Approximate values: calculated results with some random noise added.

Using approximate hybrid DFT (HSE06), we find that the complex binding energy (> 0 is attractive) for neutral pair from neutral constituents for a F–Si defect pair (F$_\text{i}$–Si$_\text{C}$) in 4H-SiC is about 2.1 eV.
Property: barrier height for holes going from In$_{0.375}$Ga$_{0.625}$As to In$_{0.75}$Ga$_{0.25}$As$_{0.875}$P$_{0.125}$; system: the Ga$_{0.625}$In$_{0.375}$As/In$_{0.75}$Ga$_{0.25}$As$_{0.875}$P$_{0.125}$ heterojunction, coherently strained to (001)-oriented InP; approximate HSE06 + SOC value: about -0.2 eV.
Based on approximate hybrid DFT (HSE06), the migration barrier within the (0 0 1) plane for Fe diffusing interstitially in wurtzite GaN (1+ charge state, unpaired electrons: 3) is estimated at about 0.3 eV.
Our approximate DFT (r2SCAN) estimate of the (0/-1) thermodynamic transition level above the valence band edge for a vacancy–Hf defect pair (V$_\text{Si}$–Hf$_\text{Si}$) in beta-Si$_{3}$N$_{4}$ (remark: Hf_Si–v_Si(0) can rearrange into a lower defect; the host may rearrange around Hf_Si–v_Si(0); the host may rearrange around Hf_Si–v_Si(-1); Hf_Si–v_Si can rearrange into a lower defect) is 1.0 eV.
Checked the approximate r2SCAN+rVV10 with HSE06 band edges barrier height for holes going from WS$_{2}$ to PtS$_{2}$ for PtS2 on WS2 (remark: this method failed a lab check: barrier for holes) and got 1.19 eV.
Density functional theory with approximate hybrid DFT (HSE06) puts the (-1/-2) thermodynamic transition level above the valence band edge for an Y–F defect pair (Y$_\text{Hf}$–F$_\text{O}$) in monoclinic HfO$_{2}$ (P2$_{1}$/c) (remark: at or just beyond a band edge in HSE06) at about 5.41 eV.
Note on Sc in place of Al or Ga at the interface of Al0.25Ga0.75N on GaN(0001) (2.85×10¹⁴ per cm²): ΔE$_{seg}$ (Al$_{0.25}$Ga$_{0.75}$N bulk → interface) with approximate DFT (r2SCAN) is about 0.0 eV.
In this work, the barrier height for holes going from BaAu$_{2}$P$_{4}$ to SnTe for cubic SnTe(110) with an orthorhombic BaAu$_{2}$P$_{4}$(001) overlayer at the approximate r2SCAN+rVV10 with HSE06 band edges level is -0.5 eV.
The predicted ΔE$_{seg}$ (Si$_{0.5}$Ge$_{0.5}$ bulk → interface) for Cu in an interfacial interstitial site of the Si$_{0.5}$Ge$_{0.5}$/Si(001) heterostructure (1.69×10¹⁴ cm⁻²) (remark: another sort of site lies lower; the alloy is an ordered stand-in), using approximate hybrid DFT (HSE06), is -0.2 eV.
